Estimates for ideal, clean interfaces

Crystal, Method, Remark, Work of separation per unit area [J m-2]
P4/mmm CoPt(001) on I-42m Cu2CdSiTe4(001), ML-r2SCAN+rVV10, this method failed a lab check: work of separation, 2.41
film of Fe3Si (111) (Fm-3m) on SrZnF4 (112) (I41/a), ML-r2SCAN+rVV10, this method failed a lab check: work of separation, 1.67
film of WC (10-10) (P-6m2) on LaMg2 (100) (Fd-3m), ML-r2SCAN+rVV10, -, 3.31
film of VNi3 (001) (I4/mmm) on KNbO3 (100) (Amm2), ML-r2SCAN+rVV10, this method failed a lab check: work of separation, 0.73